Surrogate-model predictions

Within estimated HSE06, a defect pair of a Ge dopant on a Hf site and a C dopant on a Zr site in HfZrO₄ (Pc) (long-range-ordered alloy) is found to have a binding energy of the complex (n-type limit, E_F = E_c, energy released on pairing) of -0.14 eV. Within surrogate HSE06, a defect pair of an As vacancy and a W dopant on a Ga site in zincblende GaAs is found to have a binding energy of the complex (neutral pair from neutral constituents, energy released on pairing) of 1.86 eV. Within surrogate HSE06, a defect pair of a Zr dopant on a Ge site and a Si dopant on an O site in alpha-quartz GeO₂ (P3₁21) is found to have a binding energy of the complex (Si_O (q = -1) + Zr_Ge (q = 0) → (Si_O–Zr_Ge) (q = -1), energy released on pairing) of 0.35 eV. Cu on C's site next to interstitial C in C (Fd-3m) was studied in ML-HSE06 (remark: shallow levels aren't counted), where its acceptor level (0/-) above E_v equals 2.94 eV.